ML estimates for materials that may not exist (not calculations).

Q: What does ML-r²SCAN shifted to the HSE06 gap give for trigonal Ca9Hf10Zr5O42 (P31m)?
A: The threshold energy for direct absorption of 1 per micrometer is 4.20 eV.

Q: What does ML-DFT-r2SCAN give for monoclinic Ca3CeTh2N6 (C2/m)?
A: The energy separation between the two lowest conduction bands is 0.13 eV.

Q: What does ML-DFT-r2SCAN give for hexagonal MgMn6Ge6 (P6/mmm)?
A: The mean sound speed is 3.87 km s⁻¹.

Task: estimate the ML-DFT-r2SCAN result for tetragonal Zn6VSn (I-4m2).
Answer: mean sound speed 2.79 km s⁻¹

Q: What does ML-r²SCAN+rVV10 give for tetragonal PtS(101) covered by hexagonal MnTe(11-20)?
A: The interfacial dipole energy is -0.55 eV.

Q: What does ML-DFT-r2SCAN give for trigonal lithium zirconium oxide (Li2ZrO3) (P-3)?
A: The vibrational free energy F_vib at T = 298 K is 43 meV/atom.

Q: What does ML-DFT-r2SCAN give for La2Zr3Zn2 (R3m)?
A: The S-wave velocity VS is 2.18 km s⁻¹.

Q: What does ML-DFT-r2SCAN give for monoclinic CeEu3Te6 (P2_1/m)?
A: The mean sound speed is 1.81 km s⁻¹.